Surrogate-model predictions

Crystal & Space group & System & Method & Remark & Result \\
\hline
Si2N2O & Cmc2_1, No. 36 & defect pair of a Fe interstitial and a Li interstitial (Fe_{i}–Li_{i}) & estimated HSE06 & shallow levels aren't counted & E(+1/-1) - E_VBM 4.86 eV \\
cubic In2O3 & - & defect pair of Li incorporated on the In sublattice and Si incorporated on the O sublattice (LiIn–SiO) & ML-predicted HSE06 & shallow levels aren't counted & E(+4/+2) - E_VBM 1.75 eV \\
anatase TiO2 & - & defect pair of a F interstitial and a N interstitial (F_{i}–N_{i}) & ML-predicted HSE06 & shallow levels aren't counted & E(-1/-2) - E_VBM 2.57 eV \\
AlN & - & defect pair of As incorporated on the N sublattice and Ge incorporated on the Al sublattice (AsN–GeAl) & estimated HSE06 & shallow levels aren't counted & E(+2/+1) - E_VBM 0.55 eV \\
Si & - & defect pair of substitutional Ca and an O interstitial (Ca_{Si}–O_{i}) & ML-estimated HSE06 & shallow levels aren't counted & E(0/-1) - E_VBM 1.11 eV \\
corundum (Al2O3) & - & defect pair of Sn incorporated on the Al sublattice and Ta incorporated on the Al sublattice (SnAl–TaAl) & ML-predicted HSE06 & shallow levels aren't counted & E(0/-1) - E_VBM 6.42 eV \\
monoclinic ZrO2 & - & defect pair of Ta incorporated on the Zr sublattice and antisite Zr on the O sublattice (TaZr–ZrO) & ML-predicted HSE06 & shallow levels aren't counted & E(+7/+5) - E_VBM 1.99 eV \\
cubic Y2O3 & Ia-3, No. 206 & defect pair of Fe incorporated on the Y sublattice and Sc incorporated on the Y sublattice (FeY–ScY) & ML-predicted HSE06 & shallow levels aren't counted & E(+2/+1) - E_VBM 0.57 eV \\
α-SnO & P4/nmm, No. 129 & defect pair of a C interstitial and a Cr interstitial (C_{i}–Cr_{i}) & surrogate HSE06 & shallow levels aren't counted & E(+1/0) - E_VBM 0.56 eV \\
2H-MoS2 & P6_3/mmc, No. 194 & defect pair of Ga incorporated on the Mo sublattice and Ta incorporated on the Mo sublattice (GaMo–TaMo) & surrogate HSE06 & shallow levels aren't counted & E(0/-1) - E_VBM 0.12 eV \\
monoclinic HfO2 & - & defect pair of a Hf-site vacancy and the O self-interstitial (V_{Hf}–O_{i}) & estimated HSE06 & shallow levels aren't counted & E(+1/0) - E_VBM 1.06 eV \\
Ge & - & defect pair of substitutional Lu and substitutional Si (LuGe–SiGe) & ML-predicted HSE06 & shallow levels aren't counted & E(+1/-1) - E_VBM 0.07 eV \\
4H-SiC & - & defect pair of a Co interstitial and a F interstitial (Co_{i}–F_{i}) & ML-predicted HSE06 & shallow levels aren't counted & E(+1/0) - E_VBM 1.2 eV \\
rutile SnO2 & - & defect pair of C incorporated on the Sn sublattice and a vanadium interstitial & ML-HSE06 & shallow levels aren't counted & E(+1/0) - E_VBM 2.72 eV \\
ordered Hf0.5Zr0.5O2 & Pc, No. 7 & defect pair of Be incorporated on the Zr sublattice and the O self-interstitial (Be_{Zr}–O_{i}), ordered mixed crystal & surrogate HSE06 & shallow levels aren't counted & E(0/-2) - E_VBM 1.82 eV \\
zinc-blende ZnS & F-43m, No. 216 & defect pair of N incorporated on the S sublattice and Sr incorporated on the Zn sublattice (NS–SrZn) & estimated HSE06 & shallow levels aren't counted & E(0/-1) - E_VBM 0.48 eV \\